ML estimates for real and hypothetical materials:

CaNi5Si2 [Immm] / ML-r2SCAN / interband part of Im ε(ω) at a photon energy of 1.5 eV: 27.1
hexagonal Hf(0001) grown on hexagonal ScAl3C3(0001) / ML-r2SCAN+rVV10 / shortest nearest-neighbor distance across the interface: 2.45 angstrom
ZrMn6Sn4 [R-3m] / ML-r2SCAN / spin polarization at the Fermi level: -10 %
Sr2Ni2Sn [Immm] / ML-r2SCAN / sound velocity v_T (shear mode): 2.11 km/s